Machine-learning estimates for materials that may not exist

ZrCoBi (F-43m) (at 300 K) was studied in ML-r²SCAN, where its phonon thermal conductivity of the isotopically pure crystal equals 18.9 W/m-K.